Machine-learning estimates, not calculations

[ML-predicted r2SCAN+rVV10] film of orthorhombic TaNi₃(100) on rhombohedral NaHF₂(011̄2) (remark: this method failed a lab check: work of separation): work of separation (WoS) = 0.81 J m-2
[ML-predicted r2SCAN+rVV10] film of orthorhombic Cu₂GeTe₃(101) on cubic PbS(111) (remark: this method failed a lab check: work of separation): work of separation (WoS) = 0.41 J m-2
[ML-predicted r2SCAN+rVV10] P4/mmm CoPt(101) on Pm-3m TlCl(110) (remark: this method failed a lab check: work of separation): work of separation (WoS) = 0.82 J m-2
[ML-predicted r2SCAN+rVV10] film of tetragonal Ti₅Si₄(100) on trigonal Pr₂O₂S(0001) (remark: this method failed a lab check: work of separation): work of separation (WoS) = 1.75 J m-2
[ML-predicted r2SCAN+rVV10] film of orthorhombic Y₃Ge₅(001) on hexagonal AlB₂(101̄1): work of separation (WoS) = 1.79 J m-2
[ML-predicted r2SCAN+rVV10] film of B2 VTc(100) on cubic Sc₂O₃(100) (remark: this method failed a lab check: work of separation): work of separation (WoS) = 1.73 J m-2
[ML-predicted r2SCAN+rVV10] film of perovskite GdGaO₃(100) on orthorhombic perovskite NaMgF₃(001): work of separation (WoS) = 2.15 J m-2
[ML-predicted r2SCAN+rVV10] film of orthorhombic Cr₃C₂(100) on cubic PtP₂(100) (remark: this method failed a lab check: work of separation): work of separation (WoS) = 3.64 J m-2
[ML-predicted r2SCAN+rVV10] CoAl(110) on top of AlF₃(112̄0) (remark: this method failed a lab check: a work of adhesion's change between two substrates): interfacial cleavage energy = 0.46 J m-2
[ML-predicted r2SCAN+rVV10] I4/mmm TiAl3(112) on Fm-3m SrTe(100) (remark: this method failed a lab check: work of separation): work of separation (WoS) = 0.7 J m-2
[ML-predicted r2SCAN+rVV10] film of rhombohedral ZnTiO₃(0001) on rhombohedral LiRhO₂(0001): work of separation (WoS) = 1.65 J m-2
[ML-predicted r2SCAN+rVV10] film of rhombohedral Ti₅Al₂C₃(0001) on marcasite-type NiSb₂(010): work of separation (WoS) = 2.9 J m-2